Machine-learning estimates, not calculations

| Crystal | Functional | Remark | Interface separation energy [J m-2] |
|---|---|---|---|
| Immm V3B4(110) on Fm-3m YSb(100) | ML-predicted r2SCAN+rVV10 | - | 2.3 |
| fcc Cu(111)/cubic Cs2PbCl6(111) interface | ML-predicted r2SCAN+rVV10 | this method failed a lab check: work of separation | 1.3 |
| Pm-3n Nb3Au(100) on Fm-3m NiSi2(110) | ML-predicted r2SCAN+rVV10 | - | 3.4 |
| hexagonal NaO(10-10)/orthorhombic Zn2SnO4(010) [spinel (110)] interface | ML-predicted r2SCAN+rVV10 | - | 1.8 |